Estimated by a model fitted to DFT

Compound & Space group & System & Method & Result \\
\hline
monoclinic HfO2 & P21/c & Fe on Hf's site next to P on Hf's site & surrogate HSE06 & E$_{bind}$ (> 0 is attractive) for n-type limit, E$_{F}$ = E$_{c}$ -0.69 eV \\
4H-SiC & P6$_{3}$mc, no. 186 & complex formed by Pd on the Si site and S on the Si site (PdSi–SSi) & surrogate HSE06 & E$_{bind}$ (> 0 is attractive) for Pd$_{\mathrm{Si}}^{-}$ + S$_{\mathrm{Si}}^{0}$ → (Pd$_{\mathrm{Si}}$–S$_{\mathrm{Si}}$)$^{-}$ 1.2 eV \\
alpha-Al$_{2}$O$_{3}$ & R$\bar{3}$c, no. 167 & complex formed by La on the Al site and Mo on the Al site (LaAl–MoAl) & estimated HSE06 & E$_{bind}$ (> 0 is attractive) for La$_{\mathrm{Al}}^{0}$ + Mo$_{\mathrm{Al}}^{-}$ → (La$_{\mathrm{Al}}$–Mo$_{\mathrm{Al}}$)$^{-}$ 0.43 eV \\
α-quartz SiO2 & P3221 & Zn on Si's site next to interstitial Cr & estimated HSE06 & E$_{bind}$ (> 0 is attractive) for p-type limit, E$_{F}$ = E$_{v}$ 1.91 eV \\
wurtzite GaN & P6$_{3}$mc, no. 186 & complex formed by Ge on the Ga site and an interstitial Mn atom (Ge$_{\mathrm{Ga}}$–Mn$_{\mathrm{i}}$) & estimated HSE06 & E$_{bind}$ (> 0 is attractive) for Ge$_{\mathrm{Ga}}^{+}$ + Mn$_{\mathrm{i}}^{0}$ → (Ge$_{\mathrm{Ga}}$–Mn$_{\mathrm{i}}$)$^{+}$ 0.06 eV \\